Formula, Symmetry, Method, λ_dip (reflectance) [nm]
HfTiPt4Zn2, P4/mmm, ML-r²SCAN, 461
CeSiTi, #38, ML-r²SCAN, 529
AlCa3Zn8, #160, ML-r²SCAN, 608
Ca3GaNi2, #123, ML-r²SCAN, 455
Ba4Ni2Cr3, C2/m, ML-r²SCAN, 506
Ga3SrZn2, #191, ML-r²SCAN, 533
Hf8N16ScTi14, #166, ML-r²SCAN, 486
Be2Pt3Th, #191, ML-r²SCAN, 478
Y3Pt2Au3, P-62m, ML-r²SCAN, 474
InTe2Zr, #160, ML-r²SCAN, 553
La2NiIn4Mg3, P-4m2, ML-r²SCAN, 467
AgCaGa6, #123, ML-r²SCAN, 615
Al2Pd8Sb, #44, ML-r²SCAN, 541
In2MgRh6, #12, ML-r²SCAN, 499
Dy2Pd3S2, #166, ML-r²SCAN, 456
Cu2La2Pd4Th, #221, ML-r²SCAN, 525